Surrogate-model predictions

monoclinic HfO2 [P21/c], nearest-neighbor pair of Ti at a Hf site and a Te_O substitution
functional: ML-estimated HSE06
remark: shallow levels aren't counted
location of ε(+2/0) above the valence band edge: 2.06 eV